Rough figures, taken from calculations and perturbed at random

monoclinic HfO2, F on O's site next to interstitial N
functional: approximate HSE06
remark: F_O–N_i can rearrange into a lower defect; N_i can rearrange into a lower defect
binding energy of the pair in charge state +2: 0.1 eV

monoclinic ZrO2 (space group P21/c), Sr on Zr's site next to interstitial F
functional: approximate HSE06
remark: Sr_Zr–F_i(0) can rearrange into a lower defect; the host may rearrange around Sr_Zr–F_i(0); Sr_Zr–F_i can rearrange into a lower defect; the host may rearrange around Sr_Zr(0); the host may rearrange around F_i(0); F_i can rearrange into a lower defect
neutral binding energy: 2.24 eV

HfZrO4 (space group Pc), Al_Hf-N_O pair, an ordered alloy
functional: approximate HSE06
remark: the host may rearrange around Al_Hf–N_O(+6); Al_Hf–N_O(+6) may not be converged; the host may rearrange around Al_Hf(+1); the host may rearrange around N_O(+7); N_O(+7) may not be converged
binding energy (positive if they attract) (Fermi level at the host's own trapped hole's level): 2.65 eV

4H-SiC (space group P6₃mc), defect pair of a vanadium substitutional on Si and a Ga substitutional on Si
functional: approximate HSE06
binding energy (positive if they attract) (Fermi level at the conduction band's bottom): -0.41 eV

α-quartz SiO2, nearest-neighbour configuration of S occupying one O site and Ge at a site normally held by Si
functional: approximate HSE06
association energy for Ge_Si(0) + S_O(+1) → Ge_Si–S_O(+1): 0.44 eV

wurtzite AlN, substitutional beryllium on the aluminum sublattice paired with a Be_Al substitution
functional: approximate HSE06
binding energy (positive if they attract) (Be_Al(-1) + Be_Al(-1) → Be_Al–Be_Al(-2)): -0.6 eV

wurtzite GaN (space group P63mc), Al on Ga's site next to interstitial N
functional: approximate HSE06
neutral complex dissociation energy: 0.02 eV

β-Ga2O3 (space group C2/m), Ti_Ga-Zn_Ga pair
functional: approximate HSE06
binding energy for all-neutral constituents: 3.03 eV

α-Al2O3 (space group R-3c), nearest-neighbor pair of an oxygen atom at an interstitial site and substitutional hafnium on the aluminum sublattice
functional: approximate HSE06
remark: the host may rearrange around Hf_Al–O_i(-2)
fixed-charge binding energy (q = -2): 1.39 eV

diamond cubic Si, Zn_Si-C_i pair
functional: approximate HSE06
remark: Zn_Si–C_i can rearrange into a lower defect
binding energy of the pair in charge state -2: 1.03 eV

crystalline InGaZnO4, with Ga and Zn ordered in rows, complex of a W_In substitution and a vacancy on the Ga site
functional: approximate HSE06
remark: W_In–v_Ga can rearrange into a lower defect; v_Ga can rearrange into a lower defect
energy gain upon W_In(+2) + v_Ga(-3) → W_In–v_Ga(-1): 2.17 eV